Approximate values: calculated results with some random noise added.

The entry for antimony occupying the arsenic site at the boundary between the Al0.5Ga0.5As layer and the underlying GaAs(001) (1.56×10¹⁴ per cm²) records the approximate DFT-HSE06 shift of the band offsets (Al0.5Ga0.5As less GaAs) as about 0.01 eV.
Modelling In in place of Al or Ga at the interface of Al0.25Ga0.75N on GaN(0001) (2.85×10¹⁴ per cm²) with approximate DFT-HSE06, one finds that the shift of the band offsets (Al0.25Ga0.75N less GaN) is -0.1 eV.
When Pb_Ge or Pb_Si at the Si0.5Ge0.5/Si(001) interface (1.69×10¹⁴ per cm²) (remark: the alloy is an ordered stand-in) is treated with approximate DFT-r2SCAN, the shift of the band offsets (Si0.5Ge0.5 less Si) is -0.01 eV.
When interstitial oxygen at the interface of germanium grown on (001)-oriented Si0.25Ge0.75 (1.59×10¹⁴ per cm²) (remark: the alloy is an ordered stand-in) is treated with approximate DFT-HSE06, the shift of the band offsets (Ge less Si0.25Ge0.75) is about -0.06 eV.
Our approximate DFT-r2SCAN estimate of the shift of the band offsets (GaP less Si) for substitutional N on the Si site at the GaP/Si(001) interface (1.69×10¹⁴ per cm²) (remark: another sort of site lies lower) is about 0.0 eV.
Density functional theory with approximate DFT-r2SCAN puts the shift of the band offsets (AlAs less GaAs) for oxygen occupying the arsenic site at the boundary between the AlAs layer and the underlying GaAs(001) (1.56×10¹⁴ per cm²) (remark: a nearly equal site gives another shift) at 0.02 eV.
Here the shift of the band offsets (AlN less GaN) for arsenic occupying the nitrogen site at the boundary between the AlN layer and the underlying GaN(0001) (0.71×10¹⁴ per cm²) is given by approximate DFT-r2SCAN as about 0.0 eV.
Turning to Cl_i at the AlAs/GaAs(001) heterointerface (1.56×10¹⁴ per cm²), the approximate DFT-r2SCAN shift of the band offsets (AlAs less GaAs) amounts to 0.07 eV.
Next is substitutional Si on the Ge site at the GaAs/Ge(110) interface (1.46×10¹⁴ per cm²), where approximate DFT-HSE06 puts the shift of the band offsets (GaAs less Ge) at -0.01 eV.
The predicted shift of the band offsets (Al0.5Ga0.5As less GaAs) for Cl_i at the Al0.5Ga0.5As/GaAs(001) heterointerface (1.56×10¹⁴ per cm²), using approximate DFT-HSE06, is 0.1 eV.
The shift of the band offsets (Al0.25Ga0.75As less GaAs) that approximate DFT-r2SCAN assigns to bismuth occupying the arsenic site at the boundary between the Al0.25Ga0.75As layer and the underlying GaAs(001) (0.78×10¹⁴ per cm²) is about 0.00 eV.
The approximate DFT-r2SCAN shift of the band offsets (Ge less Si0.25Ge0.75) for Pb substituting for Ge or Si at the interface of Ge grown on Si0.25Ge0.75(001) (1.59×10¹⁴ per cm²) (remark: the alloy is an ordered stand-in) is 0.0 eV.
We report the approximate DFT-r2SCAN shift of the band offsets (Ge less Si) for Pb in place of Ge or Si at the interface of Ge on Si(001) (1.69×10¹⁴ per cm²) as -0.01 eV.
The predicted shift of the band offsets (Al0.25Ga0.75N less GaN) for H_i at the Al0.25Ga0.75N/GaN(0001) heterointerface (2.85×10¹⁴ per cm²), using approximate DFT-r2SCAN, is about -0.08 eV.
